Estimates, from a fitted model

For each compound: ML-estimated band gap E_g [eV]; ML-estimated bulk modulus [GPa]; ML-estimated average atomic volume [Å³ per atom]; ML-estimated shear modulus [GPa]
Cs4InSbCl12 3.58 10.8 31.5 5.3
cubic Al0.1Ga0.9N (F-43m) 3.47 198 11.42 115
Cs2I0.2Na0.8InCl6 3.81 20.2 30.1 10.5
HfO3 4.99 160 11.40 78
HAs9PbO15 3.41 30.5 15.21 16.8
Na2Te0.94Se0.06 2.26 21.3 31.9 11.6
BeSiAg2Se4 2.77 62 21.9 19.8
ordered Sr1.5Ca4.5Al3Ge3N11 3.36 122 13.47 69
Cs4(ZrO5)3 4.70 40.7 18.14 19.3
Mn2CdH9C4Cl3O 3.43 19.9 12.84 9.6
Cd0.98Pd0.02SiAs2 1.50 73 23.6 32.2
Ti3B2C6S6N8 2.41 18.0 17.48 11.3
RbKO 2.70 29.7 22.8 11.1
EuCu2SnTe4 0.92 38.1 29.1 17.3
tetragonal Rb2Cu2NiS4 (P4_2/mcm) 1.07 30.8 22.6 14.7
Mg5B3SbO12 4.98 133 9.76 70
Er4GeS4 0.93 75 23.2 43.8
In8.57Bi17.43S38 1.32 42.5 24.2 20.7
Li0.5Ge0.25Si0.75Pb1.75S4 2.20 34.6 23.5 17.2
Bi1.4Gd0.6Te3 0.27 37.5 33.1 19.9
Ge4In6Te9S3Se 1.00 30.3 29.3 14.0
Te0.3Se0.7O3 3.42 22.0 14.70 16.7
cubic Ni0.6Mn0.4O (F-43m) 3.34 168 9.86 72
BaCu0.92Sn0.08O2 1.41 86 16.24 35.8
MnC2N2Cl2 4.56 17.8 18.68 9.8
Sr2YTaS6 1.74 68 23.2 33.1
C0.8Si0.2O2 8.19 15.5 14.15 11.0
GaSb0.1P0.9 1.95 83 21.0 52
Sr3Nd2Cl2O5 4.81 74 18.99 39.9
ZnAl1.4Ga0.6O4 5.80 203 9.73 100
Os0.9I0.1S2 1.41 113 17.23 67
MnGeP2 1.26 70 20.0 34.8